Estimates for ideal, clean interfaces

Task: estimate the ML-estimated r²SCAN+rVV10 result for NaCl-type KI(100) on sulvanite-type Cu3VSe4(100).
Answer: work of separation 0.5 J/m²